## In0.1875Al0.4375Ga0.375As/In0.25Al0.75As0.3125P0.6875 on GaAs(001)
ML-HSE06 with spin–orbit coupling results
remark: this method failed a lab check
hole barrier from the first layer into the second: 0.53 eV